Formula & Space group & Theory & Result \\
\hline
Gd6Sc2S5N2O4 & R-3m & ML-DFT-HSE06 & predicted lowest direct bandgap 2.49 eV \\
MgPu$_2$F$_7$ & R-3m & ML-r2SCAN+U & D$_{calc}$ 7.21 g/cm^3 \\
CrGe$_4$O$_{11}$ & P1 & ML-r2SCAN+U+rVV10 & predicted lowest direct bandgap 2.40 eV \\
VPd$_6$Zn & P4/mmm & ML-DFT-r2SCAN & Poisson ratio 0.338 \\
Mg$_3$Zn$_3$In$_4$Se$_8$S$_{10}$ & P-1 & ML-DFT-r2SCAN & m*$_{DOS}$,h 2.76 m_e \\
La9Sr2Ca & P4/mmm & ML-DFT-r2SCAN & speed of sound (longitudinal) 2.80 km/s \\
ScCu$_6$Zn$_6$ & Immm & ML-DFT-r2SCAN & elastic constant C$_{12}$ 78 GPa \\
YPF$_6$ & C2/m & ML-r2SCAN+rVV10 shifted to the HSE06 gap & static refractive index n(0) 1.518 \\